Estimates for ideal, clean interfaces

According to estimated r2SCAN+rVV10, Pbam Ru5Si3(010) on P63/mmc Os(10-11) has a work of interfacial separation of 5.18 J/m^2.

According to estimated r2SCAN+rVV10, Fm-3m BaTe(100) on I-4 ZnAl2Se4(001) has a work of interfacial separation of 0.67 J/m^2.

At the estimated r2SCAN+rVV10 level, Ir3Ge7 (100) on a PaIr3 (100) substrate shows a work of interfacial separation of 4.05 J/m^2.

According to estimated r2SCAN+rVV10, Fe (110) in contact with MnP-structured NiSi (011) (remark: this method has passed no lab check, and failed one on pairs that react) has a work of separation (WoS) of 3.91 J/m^2.